Surrogate-model predictions

* Pd<sub>3</sub>Sn(111) (Pm-3m)/MnPt(001) (P4/mmm) junction: ML-r2SCAN+rVV10 work of separation 3.4 J/m²